# Values estimated by a neural network for possibly hypothetical materials

crystal; symmetry; theory; electron effective mass mn* (density of states) [m0]
CaSrS2; #6; ML-r²SCAN+rVV10; 0.88
C13H15PO4; Ama2; ML-r²SCAN+rVV10; 6.1
Cs2VI2Br4; #139; ML-r²SCAN+U; 2.16
FrTlSBr2Cl2; #107; ML-r²SCAN+rVV10; 3.0